Estimated by a model fitted to DFT

cubic HfC(100)/orthorhombic PtO2(110) interface
functional: estimated r2SCAN+rVV10
remark: this method failed a lab check: work of separation
interface separation energy: 2.74 J m-2

cubic SrMg(110)/L12 ThRh3(111) interface
functional: estimated r2SCAN+rVV10
interface separation energy: 2.45 J m-2